Estimated by a model fitted to DFT

## P21/c Sr2B2O5(001) on Fm-3m PbTe(110)
estimated r2SCAN+rVV10 results
interfacial work of separation: 0.45 J m⁻²

## Ti₃B₄ (001)/YGa₂ (101̄1) interface
estimated r2SCAN+rVV10 results
interfacial work of separation: 2.4 J m⁻²

## R-3 CaSnF6(11-20) on P42/nmc ZrO2(001)
estimated r2SCAN+rVV10 results
interfacial work of separation: 1.54 J m⁻²

## W₂B (001)/cubic ZnS (100) interface
estimated r2SCAN+rVV10 results
remark: this method failed a lab check: work of separation
interfacial work of separation: 3.05 J m⁻²

## Sr₂B₂O₅ (001)/MgF₂ (100) interface
estimated r2SCAN+rVV10 results
interfacial work of separation: 0.7 J m⁻²

## TiAl₃ (112)/B₁₃C₂ (0001) interface
estimated r2SCAN+rVV10 results
interfacial work of separation: 3.79 J m⁻²

## Fm-3m Cu(100) on Fm-3m NaI(100)
estimated r2SCAN+rVV10 results
remark: this method failed a lab check: work of separation
interfacial work of separation: 0.5 J m⁻²

## TaO₂ (110)/HfSi₂ (010) interface
estimated r2SCAN+rVV10 results
interfacial work of separation: 2.27 J m⁻²